SrRuRhGa2 (I-4m2) | ML-r²SCAN | bulk modulus 80 GPa
CaScO(BO3) (Pnma), (210) slab | ML-r²SCAN | surface energy 0.78 J/m2
C11H13ON4Cl (Fmm2) | ML-r2SCAN+rVV10 | hole mass 7.8 m_e
Sb(0001) on Hf-ended SrHfO3(101) (orthorhombic perovskite structure) | ML-r2SCAN+rVV10 with HSE06 band edges | electron barrier 3.44 eV
amorphous Al35Si34Nb22Zr9 oxide | ML-r²SCAN (remark: a learned potential made the glass) | static dielectric constant 8.7
Cd8Pd7PtO16 (I-42d) | ML-r2SCAN+U | bulk modulus 151 GPa
Ba0.5Pb0.5Hf0.25Ti0.75O3/PbSn0.75Ti0.25O3 on AgTa0.25Sb0.75O3(001) | an ML model of a dielectric-dependent hybrid+SOC (remark: this method failed a lab check) | hole barrier from the first layer into the second 0.05 eV
amorphous Cr53Pb47 oxide | ML-r2SCAN+rVV10 (remark: a learned potential made the glass) | formation energy -1.86 eV/atom
Ge15H14N2O3 (C2/c) | ML-r2SCAN+rVV10 | mean electron effective mass 1.00 m_e
Bi2MgPdO6 (P21/c) | ML-r²SCAN | hole mass 2.23 m_e
non-crystalline 46.3HfO2·21.8Y2O3·14.3Al2O3·17.7SiO2 | ML-r2SCAN+rVV10 (remark: a learned potential made the glass) | Young's modulus 125 GPa
YRh2/H-terminated diamond(001) stack | ML-r2SCAN with HSE06 band edges (remark: this method failed a lab check) | electron barrier 3.27 eV